Nd$_{3}$Si$_{6}$N$_{11}$ in #100; ML-r2SCAN meta-GGA; hole mass 1.46 mₑ
B2 PrCd (100)/trigonal La$_{2}$O$_{2}$S (0001) contact; ML-r2SCAN+rVV10 with HSE06 band edges (remark: this method failed a lab check; 4f levels left out); n-type SBH 0.52 eV
BiYSrBaO$_{6}$ in #216, O vacancy hopping, ion charge: -2, path: the easiest; ML-HSE06 on a learned potential's paths; activation barrier for hopping 0.59 eV
chalcopyrite CuBS$_{2}$ (101) with an orthorhombic Sb$_{2}$S$_{3}$ (100) overlayer, lattice match 2; ML-r2SCAN+rVV10 with HSE06 band edges; valence band step from CuBS$_{2}$ to Sb$_{2}$S$_{3}$ -0.56 eV
LiYBaSe$_{2}$S in #63; ML-HSE06 hybrid DFT; electronic dielectric constant 5.28
ZrAl$_{3}$/ZnS (001) contact; ML-r2SCAN with HSE06 band edges (remark: this method failed a lab check); n-type SBH 0.95 eV
Sn$_{0.56}$Zn$_{0.36}$W$_{0.08}$O$_{1.72}$ glass; ML-r2SCAN+rVV10 (remark: a learned potential made the glass); density ρ 6.42 g/cm3
Ta$_{2}$YK$_{3}$O$_{8}$(10$\bar{1}$2) surface in #164; ML-r2SCAN meta-GGA; E$_{vac}$ − E$_{VBM}$ 5.48 eV
IrGe on N-terminated diamond(001); ML-r2SCAN meta-GGA; interfacial energy per unit area (γ$_{int}$) 3.77 J/m2
ZnO (11$\bar{2}$0) covered by Re (0001); ML-r2SCAN+rVV10 (remark: this method failed a lab check); W$_{sep}$ 1.87 J/m2
orthorhombic SrSnO$_{3}$ (001) with a tetragonal CuAl$_{2}$ (110) overlayer; ML-r2SCAN+rVV10 (remark: this method failed a lab check); W$_{sep}$ 2.52 J/m2
VAlSr$_{2}$S$_{5}$ in #36; ML-r2SCAN meta-GGA; formation energy from the elements -1.78 eV/atom
Mo$_{10}$Nd$_{2}$Fr$_{16}$O$_{41}$ in #1; ML-HSE06 hybrid DFT (remark: 4f levels left out); predicted band gap E$_{g}$ 5.21 eV
GaSi in #69; ML-r2SCAN meta-GGA; predicted band gap E$_{g}$ 0.00 eV
Ba$_{7}$ZrB$_{6}$O$_{18}$ in #148; ML-r2SCAN meta-GGA; electron effective mass m* 4.0 mₑ
ScAlN2 in Pmc21, Al and Sc on each other's sites, charge: 0; ML-r2SCAN meta-GGA; formation energy of a pair of neighbouring anti-site defects -0.34 eV